| Crystal | Symmetry | System | Method | Remark | Result |
|---|---|---|---|---|---|
| WO<sub>3</sub>-TiO<sub>2</sub> glass (molar ratio 89:11) | - | - | ML-r2SCAN meta-GGA | a learned potential made the glass | static dielectric constant 12.8 |
| Pbcn Rh2O3(100) on P-4m2 Si3Ge(112) [diamond structure (110)] | - | - | ML-r²SCAN+rVV10 with HSE06 band edges | - | valence offset (film less substrate) -1.10 eV |
| Sr3MoN4 | Pmn21 | N vacancy | ML-r²SCAN with HSE06 band edges | further charges may be stable | transition level above valence band (+1/0) 2.42 eV |
| monoclinic AlNa<sub>5</sub>KAs<sub>3</sub> | P2<sub>1</sub>/c, No. 14 | (100)-oriented surface | ML-r²SCAN+rVV10 | - | surface energy 0.41 J/m² |
| Lu<sub>2</sub>WO<sub>6</sub>(001) on GeAsSe(001) | - | - | ML-r²SCAN+rVV10 | this method failed a lab check | work of separation 0.49 J/m² |
| trigonal AlGeP | P3m1, No. 156 | aluminum vacancy, in the growth limit that most favours this defect | ML-r²SCAN with HSE06 band edges | further charges may be stable | formation energy with Fermi level in mid gap 1.99 eV |
| MoMn7 | P-6m2 | (0001) surface | an ML model of the study of adsorption in HSE06 (starting from r²SCAN's structures) | - | adsorption energy of N by HSE06 -1.62 eV |
| SiO<sub>2</sub>-ZrO<sub>2</sub> glass (molar ratio 64:36) | - | - | ML-r²SCAN+rVV10 | a learned potential made the glass | formation energy -3.18 eV/atom |